# Machine-learning estimates for known or invented materials (not simulated directly)

amorphous Sr55As45 oxynitride with 24% N
functional: an ML model of a learned potential
density ρ: 4.3 g/cm³